Machine-learning estimates, not calculations

rutile germanium dioxide, migration of the As interstitial, singly positive
functional: ML-estimated r²SCAN
migration barrier: 0.91 eV

polar orthorhombic hafnium oxide, migration of the Sc interstitial, triply positive
functional: estimated r²SCAN
migration barrier: 2.49 eV

wurtzite gallium nitride, migration of the Ag interstitial, singly positive
functional: ML-predicted r²SCAN
migration barrier: 0.79 eV

tetragonal zirconia, vacancy-mediated Ge diffusion on the Zr sublattice, net charge -4
functional: surrogate r²SCAN
migration barrier: 2.89 eV

3C-silicon carbide, vacancy-mediated Zr diffusion on the C sublattice, net charge 0
functional: surrogate HSE
migration barrier: 6.17 eV

zircon-type hafnium silicate, vacancy-mediated I diffusion on the O sublattice, singly positive
functional: estimated r²SCAN
migration barrier: 4.17 eV

corundum alumina, migration of the I interstitial, singly negative
functional: estimated r²SCAN
migration barrier: 1.63 eV

diamond-cubic silicon, migration of the Cr interstitial, triply positive
functional: estimated r²SCAN
migration barrier: 1.24 eV

zinc-blende ZnTe, migration of the Cr interstitial, net charge 0
functional: ML-r²SCAN
migration barrier: 0.64 eV